Estimates, from a fitted model

# ML-estimated volume per atom V₀ [Å³]; ML-estimated highest optical phonon frequency [wavenumbers]
SrH₄N₂O₈ 10.46 2933
Na₂MgGeSe₄ 24.1 321
KCuSrF5 15.16 526
Sr₃Ta₂NiO₉ 12.65 858
MnH8C4TeClO (P21/c) 12.44 2997
RbKMoP₂O₉ 15.45 1239
RbLa3Se2 32.2 156
Mg₆SrIn₆Se₁₆ 26.4 331
V₂Fe₂CuO₈F₂ (C2/m) 12.16 980
H₄PtCu₄N₄S₂ 11.81 2053
AgCoS2 17.19 402
Yb₂Co₃Si₃Pt₄ 14.95 387
KVTe₅ 33.4 292
TaCo₅P₃ 11.57 469
NNi2 9.53 610
Ho₃In₂Fe₃O₁₂ 12.40 698